ML-r²SCAN with HSE06 band edges predicts that AlGaSb$_{2}$(001) with a Ta$_{2}$C overlayer (remark: this method failed a lab check) has an n-SBH of 0.4 eV.

ML-r²SCAN with HSE06 band edges predicts that c-BN(110) with a HfPt$_{3}$ overlayer (remark: this method failed a lab check) has an n-SBH of 2.9 eV.

ML-r²SCAN with HSE06 band edges gives BeTe(001) with a ReSi overlayer (remark: this method failed a lab check) an n-SBH of 2.0 eV.

ML-r²SCAN with HSE06 band edges gives GaAs(110) with a PtAl$_{2}$ overlayer (remark: this method failed a lab check) an n-SBH of 0.7 eV.